Surrogate-model predictions

Calculations on a F-43m ZnSe(111)B/R-3m La2GeI2(0001) junction with ML-estimated r²SCAN+rVV10 yield a work of interfacial separation of 0.3 J m⁻².
With ML-estimated r²SCAN+rVV10, we obtain for Hf(0001) on SnO2(101) (rutile structure) (remark: this method failed a lab check: a work of adhesion's change between two substrates) a work of separation (WoS) of 6.2 J m⁻².
Calculations on P4/mmm CuAu(001) on I4/mcm Hf2Si(211) with ML-estimated r²SCAN+rVV10 yield a work of interfacial separation of 3.8 J m⁻².
Calculations on a P2/c ScNbO4(110)/P-4m2 InGaAs2(100) [zincblende (110)] junction with ML-estimated r²SCAN+rVV10 yield a work of interfacial separation of 0.5 J m⁻².
Calculations on a Pnma Ru4Si3(010)/P6_3mc GaN(11-20) junction with ML-estimated r²SCAN+rVV10 (remark: this method failed a lab check: work of separation) yield a work of interfacial separation of 2.2 J m⁻².
Calculations on Fm-3m SrS(100) on Fm-3m Cs2GeF6(110) with ML-estimated r²SCAN+rVV10 yield a work of interfacial separation of 0.4 J m⁻².
With ML-estimated r²SCAN+rVV10, we obtain for C2/m CoGe(110) on Fm-3m Au(100) a work of interfacial separation of 2.6 J m⁻².
Calculations on Ti(0001) on Si-ended Mo5Si3(110) (W5Si3 structure) with ML-estimated r²SCAN+rVV10 (remark: this method has passed no lab check, and failed one on pairs that react) yield a work of separation (WoS) of 4.6 J m⁻².
With ML-estimated r²SCAN+rVV10, we obtain for a Pm-3m YbIn(111)/R-3m KPrTe2(0001) junction (remark: this method failed a lab check: work of separation) a work of interfacial separation of 0.7 J m⁻².
With ML-estimated r²SCAN+rVV10, we obtain for a Fm-3m NaCl(110)/P2_1/c Ca3WO6(10-1) junction a work of interfacial separation of 1.1 J m⁻².
With ML-estimated r²SCAN+rVV10, we obtain for a Pnnm PtGe2(010)/I-4 Zr3Te(100) junction a work of interfacial separation of 2.6 J m⁻².
Calculations on a P-6m2 MoP(0001)/Fm-3m HfC(100) junction with ML-estimated r²SCAN+rVV10 yield a work of interfacial separation of 3.9 J m⁻².